Calculated results with some random noise added

According to approximate r2SCAN, interstitial Ti (Ti_i) diffusion in yttrium sesquioxide in Ia-3, no. 206 (bixbyite, q = +2, unpaired electrons: 2) has an E_mig for 3D diffusion of 2.32 eV.
At the approximate HSE06 level, Mn migration by the interstitial mechanism in BN in F-43m (zinc-blende, charge +2, unpaired electrons: 1) (remark: If the spin changes on the way, to 3 unpaired electrons, the barrier in r2SCAN could be as low as 2.72 eV; If the spin changes on the way, to 3 unpaired electrons, the barrier in HSE06 could be as low as 2.59 eV) shows an E_mig for 3D diffusion of 3.24 eV.
According to approximate r2SCAN, interstitial Zn (Zn_i) diffusion in aluminum(III) oxide in C2/m, no. 12 (θ-phase, q = +2) has a migration barrier E_m in the [0 1 0] direction of 0.68 eV.
At the approximate r2SCAN level, vanadium migration by the interstitial mechanism in HfO2 in Pca21 (polar orthorhombic, charge +5) shows a migration barrier E_m in the [0 0 1] direction of 1.72 eV.
At the approximate r2SCAN level, interstitial Ar (Ar_i) diffusion in germanium(IV) oxide in P42/mnm, no. 136 (rutile, q = 0) shows a migration barrier E_m in the [0 0 1] direction of 0.31 eV.
At the approximate r2SCAN level, interstitial Mo (Mo_i) diffusion in disilicon dinitride oxide in Cmc21, no. 36 (orthorhombic, q = +2, unpaired electrons: 4) shows a migration barrier E_m in the [0 0 1] direction of 0.25 eV.
According to approximate r2SCAN, interstitial S (S_i) diffusion in lanthanum aluminium oxide in R-3c, no. 167 (rhombohedral, q = -2) has an E_mig for 3D diffusion of 2.09 eV.
According to approximate HSE06, vacancy-assisted diffusion of substitutional N on O sites in lanthanum sesquioxide in P-3m1, no. 164 (hexagonal, q = +1) has an E_m in the (0 0 1) plane of 0.47 eV.
According to approximate r2SCAN, vacancy-assisted diffusion of substitutional Si on Zr sites in zirconium(IV) oxide in P21/c, no. 14 (monoclinic, q = -4) has an E_m in the (0 1 -1) plane of 4.68 eV.
According to approximate HSE06, interstitial Cl (Cl_i) diffusion in carborundum in F-43m, no. 216 (3C, q = -1) (remark: At the lowest form or the saddle a carrier is only weakly bound, and spreads over much of the supercell) has an E_mig for 3D diffusion of 1.38 eV.
At the approximate HSE06 level, interstitial Ge (Ge_i) diffusion in tin(II) oxide in P4/nmm, no. 129 (tetragonal, q = 0) shows an E_m in the (0 0 1) plane of 0.69 eV.
According to approximate HSE06, interstitial Sb (Sb_i) diffusion in strontium titanium trioxide in I4/mcm, no. 140 (tetragonal, q = +3) (remark: At the highest saddle the closed shell isn't the lowest electronic state) has an E_mig for 3D diffusion of 2.56 eV.
According to approximate HSE06, Pt migration by the interstitial mechanism in BeO in P63mc (wurtzite, charge +2) has an E_mig for 3D diffusion of 1.14 eV.
At the approximate HSE06 level, interstitial Ru (Ru_i) diffusion in aluminium nitride in P63mc, no. 186 (wurtzite, q = +1, unpaired electrons: 1) (remark: r2SCAN's barrier changed by +0.38 eV from the smaller supercell to the larger, so it may not be converged in the cell's size; The lowest form's or the saddle's largest moves, in the smaller cell and then in HSE06, add up to over 0.8 Å, so HSE06's value is less sure) shows an E_m in the (0 0 1) plane of 1.73 eV.
At the approximate r2SCAN level, interstitial As (As_i) diffusion in germanium in Fd-3m, no. 227 (diamond-cubic, q = 0, unpaired electrons: 1) shows an E_mig for 3D diffusion of 0.15 eV.
At the approximate HSE06 level, Br migration by the interstitial mechanism in ZnO in P63mc (wurtzite, charge -1) shows an E_mig for 3D diffusion of 0.82 eV.
According to approximate r2SCAN, interstitial Si (Si_i) diffusion in aluminium arsenide in F-43m, no. 216 (zinc-blende, q = +2) (remark: At the highest saddle the closed shell isn't the lowest electronic state) has an E_mig for 3D diffusion of 1.37 eV.
According to approximate HSE06, vacancy-assisted diffusion of substitutional Sn on Zn sites in zinc monoselenide in F-43m, no. 216 (zinc-blende, q = 0) has an E_mig for 3D diffusion of 1.08 eV.
At the approximate r2SCAN level, interstitial Ag (Ag_i) diffusion in moly disulfide in P63/mmc, no. 194 (bulk 2H, q = +1) shows an E_m in the (0 0 1) plane of 0.68 eV.
According to approximate HSE06, interstitial Ti (Ti_i) diffusion in tungsten(IV) sulfide in P63/mmc, no. 194 (bulk 2H, q = +2, unpaired electrons: 2) (remark: r2SCAN's barrier changed by -0.15 eV from the smaller supercell to the larger, so it may not be converged in the cell's size) has an E_m in the (0 0 1) plane of 1.04 eV.
At the approximate r2SCAN level, interstitial K (K_i) diffusion in boron monoarsenide in F-43m, no. 216 (zinc-blende, q = +1) shows an E_mig for 3D diffusion of 1.55 eV.
At the approximate r2SCAN level, interstitial Sb (Sb_i) diffusion in indium gallium zinc oxide in P2/m, no. 10 (ordered crystalline, q = +5) (remark: In r2SCAN a form with the displaced host atom further from the guest, or the host further rearranged, lies up to 0.8 eV below the lowest compact form; The lowest form's or the saddle's largest moves, in the smaller cell and then in HSE06, add up to over 0.8 Å, so HSE06's value is less sure) shows a migration barrier E_m in the [0 1 0] direction of 2.06 eV.
According to approximate r2SCAN, vacancy-assisted diffusion of substitutional S on O sites in hafnium(IV) silicate in I41/amd, no. 141 (zircon-type, q = 0) (remark: At the highest saddle the closed shell isn't the lowest electronic state) has an E_mig for 3D diffusion of 4.08 eV.
According to approximate r2SCAN, interstitial S (S_i) diffusion in red copper oxide in Pn-3m, no. 224 (cuprite, q = 0, unpaired electrons: 2) has an E_mig for 3D diffusion of 1.11 eV.